These calculated values have been blurred a little, so none is exact

When Si on Hf's site next to Zr on Hf's site in HfO2 (Pca21) is calculated with approximate DFT-HSE06, the E_bind for Fermi energy at the conduction band edge (positive = bound) is -0.24 eV.